{"compound": "amorphous La41Al28Si24Ti7 oxide", "method": "an ML model of a learned potential", "density [g/cm³]": 4.42}